Estimates, from a fitted model

Table. ML-estimated lattice component of the thermal conductivity [W/(m K)].
Ag1 As2 | 0.72
Ge1 Te3 Y1 | 1.48
N4Pd0.2Si0.85Ce0.15Bi2 | 3.29
K3LiInH3S5 | 0.95
La0.0576Eu0.9024Ru4Sb11.94 | 1.78
Mg0.79Sc0.21N | 9.6
Cu2 Sr1 Te2 | 1.03
Al2 Ba5 Sb6 | 0.79